Estimated by a model fitted to DFT

{"compound": "tetragonal Nb3Si2(100) on InSe(0001) (P63/mmc)", "method": "surrogate r²SCAN+rVV10", "remark": "this method failed a lab check: work of separation", "interface separation energy [J m-2]": 1.79}
{"compound": "tetragonal Ni2B(110) on cubic RuAl(100)", "method": "surrogate r²SCAN+rVV10", "interface separation energy [J m-2]": 5.06}
{"compound": "Pd(001) in contact with K-terminated KMgF3(001) (cubic perovskite type)", "method": "surrogate r²SCAN+rVV10", "remark": "this method failed a lab check: a work of adhesion's change between two substrates", "work of interfacial separation per unit area [J m-2]": 0.42}
{"compound": "tetragonal PdHg(110) on monoclinic Bi2Se3O10(11-1)", "method": "surrogate r²SCAN+rVV10", "remark": "this method failed a lab check: work of separation", "interface separation energy [J m-2]": 0.53}
{"compound": "hexagonal SrPd5(0001) on tetragonal ZrS(001)", "method": "surrogate r²SCAN+rVV10", "interface separation energy [J m-2]": 2.01}
{"compound": "P21/c SrBiO3(011) on R-3 Ba2BiSbO6(0001)", "method": "surrogate r²SCAN+rVV10", "interface separation energy [J m-2]": 1.7}
{"compound": "tetragonal Hf2Ge(211) on L10 MnPt(001)", "method": "surrogate r²SCAN+rVV10", "interface separation energy [J m-2]": 3.61}
{"compound": "R-3m CuAlO2(01-12) on Pm-3m SrZrO3(110)", "method": "surrogate r²SCAN+rVV10", "interface separation energy [J m-2]": 1.55}